Read every value below as a machine-learned estimate of what the stated method would give, not as a calculation or measurement. Some random noise has been added.

Using ML-predicted HSE, we find that the binding energy of the added interstitial for interstitial Al added to a complex of one vacancy and four N on adjoining lattice sites in diamond-cubic Ge (Fd-3m) (remark: all defects neutral) is 2.8 eV.
ML-predicted HSE | a vacant site bordered by four B in substitutional positions in diamond cubic Si (Fd-3m) after capturing an extra Cu atom between lattice sites | incremental binding energy (separate cluster and interstitial minus the combined complex, all neutral) | 2.1 eV
For a pair made of a Sn dopant on a Si site and a Sb dopant on a Si site in zinc-blende SiGe (an ordered alloy), we find the ML-predicted HSE binding energy (positive if they attract) (between neutral defects) to be about 0.46 eV.
With ML-predicted HSE, the binding energy (positive if they attract) (between neutral defects) for a carbon-for-germanium substitution next to a hafnium interstitial in zinc-blende Si$_{0.5}$Ge$_{0.5}$ (atomically ordered alloy) is about 0.4 eV.
